{"formula": "Fm-3m NaI(110) on R-3m KNdTe2(10-14)", "xc": "ML-r²SCAN+rVV10 with HSE06 band edges", "remark": "4f levels left out", "valence offset (film less substrate) [eV]": -1.62}
{"formula": "amorphous Be2Si2O5/GaN interface", "xc": "ML-r²SCAN with hybrid band edges", "remark": "a learned potential made the glass; this method failed a lab check", "electron barrier [eV]": 3.88}
{"formula": "cubic SrMnO3(100) grown on orthorhombic NiSi(111)", "xc": "ML-r²SCAN+rVV10", "remark": "this method failed a lab check", "work of separation [J/m²]": 3.44}
{"formula": "Ga8In", "sg": "I4/mmm, #139", "xc": "ML-r²SCAN", "estimated band gap [eV]": 0.00}
{"formula": "Sc4Al4Si4Ag3Ir2Pd3", "sg": "R3m, #160", "xc": "ML-r²SCAN", "bulk modulus [GPa]": 134}
{"formula": "a-S88Ge12", "xc": "ML-r²SCAN+D3", "remark": "a learned potential made the glass", "estimated gap without tail states [eV]": 2.48}
{"formula": "InPF6", "sg": "R-3", "xc": "ML-HSE", "estimated band gap [eV]": 5.80}
{"formula": "tetragonal FePt(001)/monoclinic GdNbO4(010)", "xc": "ML-r²SCAN+rVV10 with HSE06 band edges", "remark": "this method failed a lab check; 4f levels left out", "electron barrier [eV]": 0.84}
{"formula": "Zr(0001) on Ti-ended Ti5Si3(10−11) (Mn5Si3 structure)", "xc": "ML-r²SCAN+rVV10", "remark": "this method failed a lab check", "work of separation [J/m²]": 3.64}
{"formula": "Rb2P3", "sg": "Fmmm", "case": "P vacancy", "xc": "ML-r²SCAN with HSE06 band edges", "remark": "further charges may be stable", "transition level above valence band (+1/0) [eV]": 0.63}
{"formula": "MgTl2S4", "sg": "Fd-3m, #227", "case": "v_Tl, at the chemical potential limit most favorable to the defect", "xc": "ML-r²SCAN with HSE06 band edges", "remark": "further charges may be stable", "formation energy with Fermi level in mid gap [eV]": 2.12}
{"formula": "RbPrO2", "sg": "R-3m, #166", "case": "temperature: 300", "xc": "ML-r²SCAN", "mean lattice thermal conductivity with one isotope of each element at 300 K by the Boltzmann equation in r2SCAN [W/(m K)]": 5.3}
{"formula": "monolayer MoSSe (Se side down) on Mo(110)", "xc": "ML-r²SCAN+rVV10", "unrelaxed work of separation [J/m²]": 1.60}
{"formula": "Mg3Sn2H4O9", "sg": "P42/mnm", "xc": "ML-r²SCAN", "bulk modulus [GPa]": 104}
{"formula": "Mo2SeS3", "sg": "P3m1, #156", "case": "F_S, at the chemical potential limit most favorable to the defect", "xc": "ML-r²SCAN+rVV10 with HSE06 band edges", "remark": "further charges may be stable", "formation energy with Fermi level in mid gap [eV]": 1.37}
{"formula": "KRb2CuO2", "sg": "Cmc2_1, #36", "xc": "ML-r²SCAN+rVV10", "hole mass [m_e]": 9.6}